Machine-learning estimates, not calculations

estimated HSE06 hybrid DFT run on monoclinic hafnium(IV) oxide (space group #14), N_O-Lu_Hf associate finished: pairing energy (Lu_Hf[1-] + N_O[5+] → (Lu_Hf–N_O)[4+], isolated defects minus complex) = 1.4 eV
estimated HSE06 hybrid DFT run on 4H-carborundum (space group #186), Clᵢ-K_Si associate finished: pairing energy (p-type limit, EF = Ev, isolated defects minus complex) = 0.78 eV